Surrogate-model predictions

crystal, symmetry, case, method, remark, result
4H-carborundum, P6₃mc, (V_{C}–Sb_{Si}) defect complex, estimated HSE06, -, "E_b (neutral pair from neutral constituents, energy released on pairing) 2.97 eV"
monoclinic HfO2, P21/c, Y on Hf's site next to interstitial Fe, estimated HSE06, -, "E_b (Fermi energy at the conduction band edge, energy released on pairing) -0.12 eV"
hafnium zirconate, Pc, "(Cuᵢ–Mg_{Zr}) defect complex, chemically ordered alloy", ML-HSE06, -, "E_b (Mg_{Zr}⁻² + Cuᵢ⁺² -> (Mg_{Zr}–Cuᵢ)⁰, energy released on pairing) 1.49 eV"
α-aluminium oxide, R3̄c, (Zn_{Al}–W_{Al}) defect complex, ML-predicted HSE06, shallow levels aren't counted, double donor level (+1/+2) below E_c 5.18 eV